Estimates, from a fitted model

GdZn0.82Ga0.18 features an ML-estimated modulus of compression of 60 GPa.
Here we consider CaZnPb, which has an ML-estimated Debye temperature θ_D of 290 kelvins.
Here, potassium calcium fluoride has an ML-estimated elastic constant C44 of 20 GPa.
Ag0.925P0.075 (Fm-3m, No. 225); ML-estimated bulk modulus; 96 gigapascals